Ru$_{3}$Sb on top of amorphous SiO$_{2}$ / ML-r2SCAN meta-GGA (remark: a learned potential made the glass; this method failed a lab check) / effective gate work function φ$_{m}$,eff 4.46 eV
crystalline AuNb on amorphous Al2O3 / ML-r2SCAN meta-GGA (remark: a learned potential made the glass; this method failed a lab check) / effective gate work function φ$_{m}$,eff 4.33 eV
ZrSi3 on amorphous HfO2 / ML-r2SCAN meta-GGA (remark: a learned potential made the glass; this method failed a lab check) / effective gate work function φ$_{m}$,eff 3.79 eV
Tc$_{3}$Ti on top of amorphous Al$_{2}$O$_{3}$ / ML-r2SCAN meta-GGA (remark: a learned potential made the glass; this method failed a lab check) / effective gate work function φ$_{m}$,eff 4.12 eV
Ti$_{3}$Lu on top of amorphous SiO$_{2}$ / ML-r2SCAN meta-GGA (remark: a learned potential made the glass; this method failed a lab check) / effective gate work function φ$_{m}$,eff 3.40 eV
Hf3Ni on amorphous Al2O3 with 2 O/nm² between them / ML-r2SCAN meta-GGA (remark: a learned potential made the glass; this method failed a lab check) / effective gate work function φ$_{m}$,eff 3.68 eV
Ta$_{3}$Sc on top of amorphous SiO$_{2}$ / ML-r2SCAN meta-GGA (remark: a learned potential made the glass; this method failed a lab check) / effective gate work function φ$_{m}$,eff 3.57 eV
crystalline SiRh on top of amorphous ZrO$_{2}$, with 4.5 O/nm² at the interface / ML-r2SCAN meta-GGA (remark: a learned potential made the glass; this method failed a lab check) / effective gate work function φ$_{m}$,eff 4.26 eV
crystalline HfTi on top of amorphous HfO$_{2}$ / ML-r2SCAN meta-GGA (remark: a learned potential made the glass; this method failed a lab check) / effective gate work function φ$_{m}$,eff 3.59 eV
Ti$_{3}$In on top of amorphous HfO$_{2}$ / ML-r2SCAN meta-GGA (remark: a learned potential made the glass; this method failed a lab check) / effective gate work function φ$_{m}$,eff 3.61 eV
Be$_{3}$Ti on top of amorphous HfO$_{2}$, with 2 O/nm² at the interface / ML-r2SCAN meta-GGA (remark: a learned potential made the glass; this method failed a lab check) / effective gate work function φ$_{m}$,eff 3.67 eV
Tc3Pt on amorphous Al2O3 / ML-r2SCAN meta-GGA (remark: a learned potential made the glass; this method failed a lab check) / effective gate work function φ$_{m}$,eff 4.53 eV
Sc$_{3}$Bi on top of amorphous HfSiO$_{4}$ / ML-r2SCAN meta-GGA (remark: a learned potential made the glass; this method failed a lab check) / effective gate work function φ$_{m}$,eff 3.66 eV
BeOs on top of amorphous HfO$_{2}$ / ML-r2SCAN meta-GGA (remark: a learned potential made the glass; this method failed a lab check) / effective gate work function φ$_{m}$,eff 4.01 eV
crystalline Mo$_{3}$Ta on top of amorphous Al$_{2}$O$_{3}$, with 2 O/nm² at the interface / ML-r2SCAN meta-GGA (remark: a learned potential made the glass; this method failed a lab check) / effective gate work function φ$_{m}$,eff 4.23 eV
crystalline Ni$_{3}$Fe on top of amorphous SiO$_{2}$ / ML-r2SCAN meta-GGA (remark: a learned potential made the glass; this method failed a lab check) / effective gate work function φ$_{m}$,eff 4.54 eV
CoSb on top of amorphous ZrO$_{2}$, with 4.5 O/nm² at the interface / ML-r2SCAN meta-GGA (remark: a learned potential made the glass; this method failed a lab check) / effective gate work function φ$_{m}$,eff 5.00 eV
V$_{3}$Ta on top of amorphous ZrO$_{2}$ / ML-r2SCAN meta-GGA (remark: a learned potential made the glass; this method failed a lab check) / effective gate work function φ$_{m}$,eff 3.91 eV
MoTc on amorphous SiO2 / ML-r2SCAN meta-GGA (remark: a learned potential made the glass; this method failed a lab check) / effective gate work function φ$_{m}$,eff 4.05 eV
Pb$_{3}$Ca on top of amorphous Al$_{2}$O$_{3}$ / ML-r2SCAN meta-GGA (remark: a learned potential made the glass; this method failed a lab check) / effective gate work function φ$_{m}$,eff 3.52 eV
AgCd on top of amorphous HfO$_{2}$ / ML-r2SCAN meta-GGA (remark: a learned potential made the glass; this method failed a lab check) / effective gate work function φ$_{m}$,eff 3.89 eV
crystalline HfTaC$_{2}$ on top of amorphous Al$_{2}$O$_{3}$, with 4.5 O/nm² at the interface / ML-r2SCAN meta-GGA (remark: a learned potential made the glass; this method failed a lab check) / effective gate work function φ$_{m}$,eff 3.80 eV
Sb$_{3}$Pb on top of amorphous ZrO$_{2}$ / ML-r2SCAN meta-GGA (remark: a learned potential made the glass; this method failed a lab check) / effective gate work function φ$_{m}$,eff 4.42 eV
V$_{3}$Nb on top of amorphous SiO$_{2}$ / ML-r2SCAN meta-GGA (remark: a learned potential made the glass; this method failed a lab check) / effective gate work function φ$_{m}$,eff 3.93 eV
La on top of amorphous Al$_{2}$O$_{3}$, with 4.5 O/nm² at the interface / ML-r2SCAN meta-GGA (remark: a learned potential made the glass; this method failed a lab check) / effective gate work function φ$_{m}$,eff 3.28 eV
crystalline Mo$_{3}$TiN$_{4}$ on top of amorphous Al$_{2}$O$_{3}$, with 4.5 O/nm² at the interface / ML-r2SCAN meta-GGA (remark: a learned potential made the glass; this method failed a lab check) / effective gate work function φ$_{m}$,eff 5.42 eV
largely disordered AlMg on amorphous HfO2 / ML-r2SCAN meta-GGA (remark: a learned potential made the glass; this method failed a lab check) / effective gate work function φ$_{m}$,eff 3.36 eV
crystalline MoCuC$_{2}$ on top of amorphous HfO$_{2}$, with 2 O/nm² at the interface / ML-r2SCAN meta-GGA (remark: a learned potential made the glass; this method failed a lab check) / effective gate work function φ$_{m}$,eff 4.17 eV
largely disordered Tl$_{3}$Ni on top of amorphous HfO$_{2}$ / ML-r2SCAN meta-GGA (remark: a learned potential made the glass; this method failed a lab check) / effective gate work function φ$_{m}$,eff 3.91 eV
Mo$_{3}$Ti on top of amorphous Al$_{2}$O$_{3}$ / ML-r2SCAN meta-GGA (remark: a learned potential made the glass; this method failed a lab check) / effective gate work function φ$_{m}$,eff 3.91 eV
RhIn on amorphous ZrO2 / ML-r2SCAN meta-GGA (remark: a learned potential made the glass; this method failed a lab check) / effective gate work function φ$_{m}$,eff 4.15 eV
Re$_{3}$Y on top of amorphous Al$_{2}$O$_{3}$, with 4.5 O/nm² at the interface / ML-r2SCAN meta-GGA (remark: a learned potential made the glass; this method failed a lab check) / effective gate work function φ$_{m}$,eff 3.62 eV